Neural-network predictions (not first-principles results)

According to ML-r2SCAN+rVV10 with HSE06 band edges, Zr5Ge3(10-10) (P6_3/mcm) on a Cu3TaS4(100) (P-43m) substrate, fit 2 (remark: this method failed a lab check) has a ΦBn of 1.02 eV.
At the ML-DFT-r2SCAN level, MgHg8 (I4/mmm) shows a shear modulus G of 4.21 GPa.